{"compound": "Ge2FCo", "space_group": "Pmmm, no. 47", "method": "ML-r2SCAN meta-GGA", "lightness in the CIE L*a*b* color space": 75.3}
{"compound": "antiperovskite InLa3C", "method": "ML-r2SCAN meta-GGA", "lightness in the CIE L*a*b* color space": 76.6}
{"compound": "Y4Ni3Pd", "space_group": "Pm", "method": "ML-r2SCAN meta-GGA", "lightness in the CIE L*a*b* color space": 79.8}
{"compound": "Pt5Pd2Sn2CuFe", "space_group": "P1, no. 1", "method": "ML-r2SCAN meta-GGA", "lightness in the CIE L*a*b* color space": 81.1}
{"compound": "Sc3NiPd2Sn3", "space_group": "P-62m", "method": "ML-r2SCAN meta-GGA", "lightness in the CIE L*a*b* color space": 76.5}
{"compound": "PtSc3Se", "space_group": "Cmcm, no. 63", "method": "ML-r2SCAN meta-GGA", "lightness in the CIE L*a*b* color space": 69.5}
{"compound": "ZrTi2NbN4", "space_group": "P2/m", "method": "ML-r2SCAN meta-GGA", "lightness in the CIE L*a*b* color space": 93.2}
{"compound": "Ti5Ag7La", "space_group": "Imm2, no. 44", "method": "ML-r2SCAN meta-GGA", "lightness in the CIE L*a*b* color space": 80.2}
{"compound": "Ga4Zn3AuBa2", "space_group": "P-4m2, no. 115", "method": "ML-r2SCAN meta-GGA", "lightness in the CIE L*a*b* color space": 80.0}
{"compound": "CrLaBa2O6", "space_group": "Pmmm, no. 47", "method": "ML-r2SCAN meta-GGA", "lightness in the CIE L*a*b* color space": 49.0}
{"compound": "NaAl2YN", "space_group": "P4/mmm, no. 123", "method": "ML-r2SCAN meta-GGA", "lightness in the CIE L*a*b* color space": 74.9}
{"compound": "Rh3Sn5Cu2", "space_group": "F-43m, no. 216", "method": "ML-r2SCAN meta-GGA", "lightness in the CIE L*a*b* color space": 78.1}